Output of a DFT surrogate for known or invented materials (not first-principles results):

Crystal & Space group & Method & Vibrational free energy F_vib at T = 1000 K [meV per atom] \\
\hline
Mg2HfSnO6 & P21/c, #14 & ML-r2SCAN & -205 \\
CaCoP2O7 & P-1, #2 & ML-r2SCAN+U & -158 \\
SbHo3S6 & P21/m, #11 & ML-r2SCAN & -392 \\
gold(III) phosphate & C2/c, #15 & ML-r2SCAN & -167 \\
Mg2AlVO6 & R3, #146 & ML-r2SCAN+U & -151 \\
Ta5Pd4 & Pnma, #62 & ML-r2SCAN & -434 \\
Y3AlTiTh7 & P63, #173 & ML-r2SCAN & -528 \\
CsSmP4O12 & C2/c & ML-r2SCAN & -169 \\
Cu3AsO3F3 & R3, #146 & ML-r2SCAN & -294 \\
Sr3Bi(BO3)3 & R-3, #148 & ML-r2SCAN & -215 \\
Nb2N & P-1 & ML-r2SCAN & -250 \\
Rb5La2Tb3Te10 & P-1, #2 & ML-r2SCAN+rVV10 & -558 \\
Pb2MnBr6 & P-3, #147 & ML-r2SCAN+rVV10 & -565 \\
Na2NiInF7 & Pnma & ML-r2SCAN+U & -300 \\
K3Cu2F7 & C2, #5 & ML-r2SCAN+U & -346 \\
BaNbRePdO8 & C2/m, #12 & ML-r2SCAN & -250 \\